Estimated by a model fitted to DFT

ML-predicted r2SCAN+rVV10 predicts that rhombohedral PdCoO2(0001) grown on tetragonal Ta2Ni(110) has a work of interfacial separation of 6.3 J/m^2.
ML-predicted r2SCAN+rVV10 gives TiAl(101) on Si-ended La2SiO5(010) (X1 oxyorthosilicate structure) (remark: this method failed a lab check: a work of adhesion's change between two substrates) a work of separation (WoS) of 1.2 J/m^2.
ML-predicted r2SCAN+rVV10 gives C2/m Ni3Sn4(20-1) on R-3m Al4C3(0001) (remark: this method failed a lab check: work of separation) a work of interfacial separation of 1.3 J/m^2.
ML-predicted r2SCAN+rVV10 gives a Hf(0001) coating on Sr-terminated SrVO3(001) (remark: this method has passed no lab check, and failed one on pairs that react) a work of separation (WoS) of 1.8 J/m^2.
ML-predicted r2SCAN+rVV10 predicts that a Pt3Sn(111) coating on Li-terminated LiAlO2(101) (remark: this method failed a lab check: a work of adhesion's change between two substrates) has a work of separation (WoS) of 0.8 J/m^2.
ML-predicted r2SCAN+rVV10 gives cubic CoSi2(111) grown on cubic LuMg(100) a work of interfacial separation of 3.6 J/m^2.
ML-predicted r2SCAN+rVV10 predicts that tetragonal AgTaF6(001) grown on hexagonal BaNiO3(11-20) has a work of interfacial separation of 1 J/m^2.
ML-predicted r2SCAN+rVV10 predicts that bcc Na(110) grown on rock-salt NdTe(100) has a work of interfacial separation of 0.5 J/m^2.
ML-predicted r2SCAN+rVV10 predicts that tetragonal MoSi2(001) grown on cubic TiN(100) has a work of interfacial separation of 1.6 J/m^2.
ML-predicted r2SCAN+rVV10 predicts that P21/m HfS3(001) on R3m InSe(0001) has a work of interfacial separation of 0.3 J/m^2.
ML-predicted r2SCAN+rVV10 predicts that P4/mmm FePt(100) on Pm-3m HfRu(110) has a work of interfacial separation of 4.5 J/m^2.
ML-predicted r2SCAN+rVV10 predicts that fcc Cu(110) grown on tetragonal Nb5Te4(100) has a work of interfacial separation of 0.9 J/m^2.